crystal	theory	remark	n-SBH [eV]
monolayer molybdenum disulfide in contact with ruthenium(0001)	ML-r²SCAN+rVV10 with HSE06 band edges	this method failed a lab check	0.74
monolayer phosphorene in contact with zirconium ditelluride	ML-r²SCAN+rVV10 with HSE06 band edges	this method failed a lab check	1.08
monolayer zirconium diselenide in contact with copper(110)	ML-r²SCAN+rVV10 with HSE06 band edges	this method failed a lab check	0.24
monolayer MoSi2N4 in contact with niobium diselenide	ML-r²SCAN+rVV10 with HSE06 band edges	this method failed a lab check	1.90
monolayer platinum disulfide in contact with magnesium(0001)	ML-r²SCAN+rVV10 with HSE06 band edges	this method failed a lab check	1.24
monolayer molybdenum diselenide in contact with molybdenum(100)	ML-r²SCAN+rVV10 with HSE06 band edges	this method failed a lab check	0.75
monolayer ZrSe2 on VN(100)	ML-r²SCAN+rVV10 with HSE06 band edges	this method failed a lab check	0.24
monolayer indium monoselenide in contact with lead(110)	ML-r²SCAN+rVV10 with HSE06 band edges	this method failed a lab check	0.13
monolayer gallium telluride in contact with niobium nitride (100)	ML-r²SCAN+rVV10 with HSE06 band edges	this method failed a lab check	0.28
monolayer MoSi2N4 in contact with Nb2CS2	ML-r²SCAN+rVV10 with HSE06 band edges	this method failed a lab check	1.90
monolayer platinum disulfide in contact with hafnium(0001)	ML-r²SCAN+rVV10 with HSE06 band edges	this method failed a lab check	1.85
monolayer WSSe (S side down) on Zn(0001)	ML-r²SCAN+rVV10 with HSE06 band edges	this method failed a lab check	0.37
monolayer h-BN on Sb(01-12)	ML-r²SCAN+rVV10 with HSE06 band edges	this method failed a lab check	3.00
monolayer tin selenide in contact with magnesium(0001)	ML-r²SCAN+rVV10 with HSE06 band edges	this method failed a lab check	0.47
monolayer tin monosulfide in contact with rhodium ditelluride	ML-r²SCAN+rVV10 with HSE06 band edges	this method failed a lab check	1.53
monolayer zirconium disulfide in contact with titanium nitride (110)	ML-r²SCAN+rVV10 with HSE06 band edges	this method failed a lab check	0.32
monolayer ZrSe2 on Nb(110)	ML-r²SCAN+rVV10 with HSE06 band edges	this method failed a lab check	0.35
monolayer hafnium disulfide in contact with titanium(10-10)	ML-r²SCAN+rVV10 with HSE06 band edges	this method failed a lab check	0.62
monolayer α-In2Se3 (tetrahedral In down) on Bi(0001)	ML-r²SCAN+rVV10 with HSE06 band edges	this method failed a lab check	0.32
monolayer tin diselenide in contact with molybdenum disilicide (110)	ML-r²SCAN+rVV10 with HSE06 band edges	this method failed a lab check	0.10
monolayer MoSe2 on Cr(100)	ML-r²SCAN+rVV10 with HSE06 band edges	this method failed a lab check	0.77
monolayer MoSSe (Se side down) in contact with niobium nitride (100)	ML-r²SCAN+rVV10 with HSE06 band edges	this method failed a lab check	0.35
monolayer platinum ditelluride in contact with tungsten(111)	ML-r²SCAN+rVV10 with HSE06 band edges	this method failed a lab check	1.22
monolayer ZrS2 on Cu(111)	ML-r²SCAN+rVV10 with HSE06 band edges	this method failed a lab check	0.33
monolayer tungsten diselenide in contact with scandium(0001)	ML-r²SCAN+rVV10 with HSE06 band edges	this method failed a lab check	0.69
monolayer SnS2 on Cu3Au(111)	ML-r²SCAN+rVV10 with HSE06 band edges	this method failed a lab check	0.18
monolayer platinum diselenide in contact with yttrium(0001)	ML-r²SCAN+rVV10 with HSE06 band edges	this method failed a lab check	1.22
monolayer antimony telluride in contact with tantalum carbide (100)	ML-r²SCAN+rVV10 with HSE06 band edges	this method failed a lab check	-0.39
monolayer tungsten diselenide in contact with nickel(111)	ML-r²SCAN+rVV10 with HSE06 band edges	this method failed a lab check	0.83
monolayer platinum diselenide in contact with HfSiS	ML-r²SCAN+rVV10 with HSE06 band edges	this method failed a lab check	0.76
monolayer SnO on V(110)	ML-r²SCAN+rVV10 with HSE06 band edges	this method failed a lab check	1.65
monolayer MoSSe (S side down) in contact with nickel ditelluride	ML-r²SCAN+rVV10 with HSE06 band edges	this method failed a lab check	0.40